Surrogate-model predictions

Task: estimate the estimated HSE06 result for a complex of substitutional beryllium on the gallium site and manganese at an interstitial site (Be(Ga)–Mn(i)) in monoclinic Ga2O3 (remark: shallow levels aren't counted).
Answer: transition level ε(1+/0) measured down from the CBM 0.94 eV

Q: What does ML-estimated HSE06 give for a complex of substitutional beryllium and sodium at an interstitial site (Be(C)–Na(i)) in diamond (C) (remark: shallow levels aren't counted)?
A: The transition level ε(1+/0) measured down from the CBM is 4.74 eV.

Task: estimate the estimated HSE06 result for Co on Si's site next to F on C's site in 4H-SiC [P63mc] (remark: shallow levels aren't counted).
Answer: transition level ε(2+/1+) measured down from the CBM 2.6 eV

Q: What does ML-predicted HSE06 give for a complex of substitutional lanthanum on the hafnium site and nitrogen at an interstitial site (La(Hf)–N(i)) in m-HfO2 (remark: shallow levels aren't counted)?
A: The transition level ε(0/1-) measured down from the CBM is 2.85 eV.

Task: estimate the ML-estimated HSE06 result for a complex of substitutional zirconium on the indium site and vanadium at an interstitial site in bixbyite In2O3 [Ia-3, no. 206] (remark: shallow levels aren't counted).
Answer: transition level ε(4+/3+) measured down from the CBM 0.92 eV

Task: estimate the ML-predicted HSE06 result for a complex of substitutional molybdenum on the zirconium site and substitutional niobium on the zirconium site (MoZr–NbZr) in monoclinic ZrO2 (remark: shallow levels aren't counted).
Answer: transition level ε(3+/2+) measured down from the CBM 2.6 eV

Task: estimate the surrogate HSE06 result for Ca on B's site next to Sn on B's site in BN [F-43m] (remark: shallow levels aren't counted).
Answer: transition level ε(1+/0) measured down from the CBM 4.81 eV

Q: What does surrogate HSE06 give for a complex of substitutional indium on the aluminum site and substitutional tungsten on the aluminum site (InAl–WAl) in theta-Al2O3 (remark: shallow levels aren't counted)?
A: The transition level ε(2+/1+) measured down from the CBM is 3.83 eV.